Machine-learning estimates, not calculations

tetragonal PbClF(001) covered by rhombohedral CdCN₂(011̄2)
functional: ML-r2SCAN+rVV10
work of separation per unit area: 0.3 J/m2

cubic TbMg(100) covered by cubic ZrMo₂(111)
functional: ML-r2SCAN+rVV10
work of separation per unit area: 3.3 J/m2